Estimated by a model fitted to DFT

| Compound | System | Theory | Remark | Thermodynamic +1/0 level above the valence band [eV] |
|---|---|---|---|---|
| corundum (Al2O3) | C_Al-In_Al complex | ML-predicted HSE06 | shallow levels aren't counted | 4.72 |